Estimates for ideal, clean interfaces

[ML-r2SCAN+rVV10] cubic Fe(100)/orthorhombic V3B4(001) interface: ideal work of separation (W_sep) = 4.81 J/m2
[ML-r2SCAN+rVV10] I41md NbP(001) on P21/m TaS3(10-2): ideal work of separation (W_sep) = 2.76 J/m2
[ML-r2SCAN+rVV10] hexagonal NiSb(10-10)/orthorhombic Ca2SiO4(010) interface (remark: this method failed a lab check: work of separation): ideal work of separation (W_sep) = 0.7 J/m2
[ML-r2SCAN+rVV10] cubic PdCu3(111)/trigonal CaCd2As2(0001) interface (remark: this method failed a lab check: work of separation): ideal work of separation (W_sep) = 1.57 J/m2
[ML-r2SCAN+rVV10] Sc(0001) deposited on Ti-terminated Ti3AlC2(0001) (remark: this method has passed no lab check, and failed one on pairs that react): separation work = 3.11 J/m2
[ML-r2SCAN+rVV10] hexagonal Ti(0001)/monoclinic NbSb2(20-1) interface: ideal work of separation (W_sep) = 3.11 J/m2
[ML-r2SCAN+rVV10] P4/mbm YB4(100) on P63/mcm Hf5Ge3(0001): ideal work of separation (W_sep) = 3.97 J/m2
[ML-r2SCAN+rVV10] cubic LaBi(100)/hexagonal InGaO3(10-12) interface (remark: this method failed a lab check: work of separation): ideal work of separation (W_sep) = 1.32 J/m2
[ML-r2SCAN+rVV10] orthorhombic SrNbO3(100)/cubic AgCl(110) interface (remark: this method failed a lab check: work of separation): ideal work of separation (W_sep) = 1.65 J/m2
[ML-r2SCAN+rVV10] hexagonal SrPd5(0001)/orthorhombic WTe2(001) interface: ideal work of separation (W_sep) = 1.52 J/m2
[ML-r2SCAN+rVV10] P63/mmc Ti3AlC2(0001) on Pm-3m YAg(100): ideal work of separation (W_sep) = 3 J/m2
[ML-r2SCAN+rVV10] P21/c Co2Al9(001) on I-42d CuInTe2(001) (remark: this method failed a lab check: work of separation): ideal work of separation (W_sep) = 1.76 J/m2
[ML-r2SCAN+rVV10] tetragonal Zr5Te4(100)/tetragonal TaNi2(110) interface: ideal work of separation (W_sep) = 1.55 J/m2
[ML-r2SCAN+rVV10] Cu3Au(111) deposited on Ti2N(101) (remark: this method has passed no lab check, and failed one on pairs that react): separation work = 2.91 J/m2
[ML-r2SCAN+rVV10] cubic YPt2(111)/monoclinic Ta2Te3(20-1) interface: ideal work of separation (W_sep) = 1.34 J/m2
[ML-r2SCAN+rVV10] rhombohedral NiS(10-11)/cubic ScNi2(111) interface: ideal work of separation (W_sep) = 3.57 J/m2